Surrogate-model predictions

We ran estimated r2SCAN+rVV10 on niobium diantimonide (20-1) with a zirconium nitride (100) overlayer and found that its work of separation is 1.57 J/m².
We ran estimated r2SCAN+rVV10 on InGaO3 (0001) with a zinc pyrovanadate (110) overlayer and found that its work of separation is 1.48 J/m².
When P6/mmm YbSi2(11-21) on P42/nmc HfO2(001) is calculated with estimated r2SCAN+rVV10 (remark: this method failed a lab check: work of separation), the work of separation is 1.13 J/m².
We ran estimated r2SCAN+rVV10 on I4/mmm La2BiO2(101) on I41/amd YSi2(103) and found that its work of separation is 1.1 J/m².
When cadmium silicon arsenide (110) with a Sr2Sn (001) overlayer is calculated with estimated r2SCAN+rVV10, the work of separation is 1.13 J/m².
We ran estimated r2SCAN+rVV10 on iron monostannide (0001) with an ErMg (100) overlayer and found that its work of separation is 2.93 J/m².
When rhenium (10-10) with a ditungsten boride (101) overlayer is calculated with estimated r2SCAN+rVV10, the work of separation is 6.21 J/m².
We ran estimated r2SCAN+rVV10 on zinc pyrovanadate (110) with a TlErS2 (0001) overlayer and found that its work of separation is 0.27 J/m².
When SrPd5 (0001) with a Pt2Ge3 (100) overlayer is calculated with estimated r2SCAN+rVV10, the work of separation is 3.37 J/m².
We ran estimated r2SCAN+rVV10 on Ta5Ge3 (110) with a zirconium monotelluride (10-11) overlayer and found that its work of separation is 3 J/m².
We ran estimated r2SCAN+rVV10 on barium stannate (110) with a lead telluride (111) overlayer and found that its work of separation is 0.49 J/m².
We ran estimated r2SCAN+rVV10 on trinickel phosphide (110) with a TiW (110) [bcc (110)] overlayer and found that its work of separation is 4.25 J/m².
We ran estimated r2SCAN+rVV10 on nickel monoaluminide (111) with a ruthenium aluminide (111) overlayer and found that its work of separation is 6.74 J/m².
We ran estimated r2SCAN+rVV10 on thallium bismuth sulfide (0001) with a cubic zirconia (111) overlayer and found that its work of separation is 0.27 J/m².
When scandium(III) sulfide (001) with a Sc3InN (110) overlayer is calculated with estimated r2SCAN+rVV10 (remark: this method failed a lab check: work of separation), the work of separation is 1.6 J/m².
When rhodium monotelluride (10-10) with a titanium aluminum carbide 312 (0001) overlayer is calculated with estimated r2SCAN+rVV10, the work of separation is 3.47 J/m².
We ran estimated r2SCAN+rVV10 on P21/c MoO2(100) on R-3m MgCN2(01-12) (remark: this method failed a lab check: work of separation) and found that its work of separation is 1.37 J/m².
We ran estimated r2SCAN+rVV10 on lanthanum yttrium oxide (001) with a Mo3B2 (201) overlayer (remark: this method failed a lab check: work of separation) and found that its work of separation is 2.29 J/m².
When zinc aluminate (110) with a strontium stannate (001) overlayer is calculated with estimated r2SCAN+rVV10, the work of separation is 2.98 J/m².
When gold(I) iodide (001) with a tin dioxide (100) overlayer is calculated with estimated r2SCAN+rVV10, the work of separation is 0.26 J/m².
We ran estimated r2SCAN+rVV10 on CuAu3 (110) with a titanium aluminum carbide 312 (0001) overlayer and found that its work of separation is 4.09 J/m².
When the aluminum (111)–fluorite-structured lead fluoride (111) interface is calculated with estimated r2SCAN+rVV10 (remark: this method failed a lab check: a work of adhesion's change between two substrates), the work of separation is 0.92 J/m².
We ran estimated r2SCAN+rVV10 on ε-GaSe (0001) with a zinc chloride (010) overlayer and found that its work of separation is 0.22 J/m².
When CaO2H2 (0001) with a hafnium digermanide (010) overlayer is calculated with estimated r2SCAN+rVV10 (remark: this method failed a lab check: work of separation), the work of separation is 0.45 J/m².
When Li2CeN2 (0001) with a cubic tantalum nitride (100) overlayer is calculated with estimated r2SCAN+rVV10 (remark: this method failed a lab check: work of separation), the work of separation is 1.29 J/m².
We ran estimated r2SCAN+rVV10 on lanthanum nitride (100) with a lithium (110) overlayer (remark: this method failed a lab check: work of separation) and found that its work of separation is 0.88 J/m².
When lanthanum oxysulfide (01-11) with a niobium arsenide (101) overlayer is calculated with estimated r2SCAN+rVV10 (remark: this method failed a lab check: work of separation), the work of separation is 1.22 J/m².
We ran estimated r2SCAN+rVV10 on VRh3 (110) with an α-W (111) overlayer and found that its work of separation is 6.07 J/m².
When β-W (110) with a Cu3Au (110) overlayer is calculated with estimated r2SCAN+rVV10, the work of separation is 4.72 J/m².
We ran estimated r2SCAN+rVV10 on La(001) on MgB2(10−11) (aluminium diboride structure) (remark: this method has passed no lab check, and failed one on pairs that react) and found that its work of separation is 2.34 J/m².
When cadmium telluride (111)B with a niobium tetratelluride (111) overlayer is calculated with estimated r2SCAN+rVV10 (remark: this method failed a lab check: work of separation), the work of separation is 0.53 J/m².
We ran estimated r2SCAN+rVV10 on I4/mcm Mo5Si3(110) on Fm-3m NaH(100) (remark: this method failed a lab check: work of separation) and found that its work of separation is 1.33 J/m².